Estimates, from a fitted model

For each compound: ML-estimated elastic modulus E [GPa]; ML-estimated thermal conductivity [W/(m K)]; ML-estimated bulk modulus B [GPa]; ML-estimated polycrystalline shear modulus [GPa]
Nb0.9V0.1O0.98 [Fm-3m], 304 16.0 230 120
Ta0.33Fe0.22Al0.405Sn0.045, 252 6.2 180 100
Mn7Rh [Fm-3m], 187 11.6 110 75
Mg2.98Y0.02Sb1.5Bi0.5, 38.5 1.24 41 15
GaN0.96S0.04, 271 66 190 110
Y2V4GeO15, 113 3.52 110 42
Cu3In [Cmcm], 104 115 110 38
TiCdCo2Sb2 [F-43m], 134 4.79 110 51
TiZrON, 304 15.9 210 120
La2Ti2Te7, 59 1.08 42 23
Y0.99Ca0.01CrO3, 260 4.51 200 110
Lu2SrGa2O7, 184 2.65 150 71
Zr2AlN, 244 28.3 160 100
SiRu0.0012Rh0.0138C1.017, 415 159 210 180
ZrSiGeC, 188 24.5 140 74
Ti0.51Hf0.49B1.99, 564 101 250 260
Ga4Si0.03Ge0.97Pb4S12, 48.4 0.76 36 19
Ti0.39Pt0.61Al2, 178 16.2 130 70
Ta4.81Ti3.19O0.02, 103 12.5 150 39
Ni2Ge, 135 22.0 180 49
Ni4Sb3Sn13, 90 31.7 79 33
Ti0.8Hf0.2C, 442 34.0 240 190
Cl0.02Ti0.98H2, 95 18.1 130 36
As12Fe2Nb, 204 3.52 110 90
Ta4TiCN4, 464 23.2 340 190
La6Ta6Al3Si4B3, 156 2.84 110 61
CrCoS, 180 3.46 120 71
Ba3H3K3N19, 33.0 1.99 29 13
Ba0.92Ni4Sb11.01Sn0.99, 108 10.9 78 42
Co3.04Al0.264Sb0.616Ta0.08, 178 12.5 170 65
Mn2CoB2, 317 20.2 200 130
Ta4Ti6C7O3 [Fm-3m], 393 21.4 270 160